Crystal  Space group  System  Functional  Remark  Result
non-crystalline Te62Ge32Sb6  -  -  ML-r2SCAN+D3  a learned potential made the glass  formation energy 0.05 eV/atom
MgNiIrO6  C2  -  ML-r2SCAN+U  without LO-TO splitting  highest zone-center phonon frequency 732 cm-1
SiO2 (100) [P4_12_12] grown on tetragonal CuInSe2 (101)  -  -  ML-r2SCAN+rVV10 with HSE06 band edges  -  valence offset (film less substrate) -3.51 eV
CuAlSi2C4  No. 82  neutral vacant Cu site, Cu-rich  ML-DFT (r2SCAN)  -  formation energy 1.61 eV
NiPtO3  P21/c  -  ML-DFT (r2SCAN)  -  bulk modulus 212 GPa
Pm-3m ScPt(110) on Pnma Ca2Ge(001)  -  -  ML-r2SCAN+rVV10 with HSE06 band edges  this method failed a lab check  electron barrier 0.58 eV
Sr3Al2Te6  C2  (20-1) surface  ML-r2SCAN+rVV10  -  ionization energy 5.05 eV
Na2Cu6Mo3As2Se12  No. 4  Ag-for-Se substitution, growth conditions most conducive to defect formation  ML-r2SCAN with HSE06 band edges  further charges may be stable  formation energy with Fermi level in mid gap 1.87 eV
SrPd4O8  No. 166  (0001) facet  an ML model of the study of adsorption in HSE06+D4 (starting from r2SCAN's structures)  -  adsorption energy of CO by HSE06+D4 -0.79 eV
Nb3SBr7  No. 156  Te-for-Br substitution  ML-r2SCAN+rVV10 with HSE06 band edges  further charges may be stable  transition level above valence band (0/-1) 1.01 eV
TiSb contact on GaN (000-1)  -  -  ML-r2SCAN with HSE06 band edges  this method failed a lab check  electron barrier 0.18 eV
a-Co79P12Si9  -  -  ML-DFT (r2SCAN)  a learned potential made the glass  formation energy -0.09 eV/atom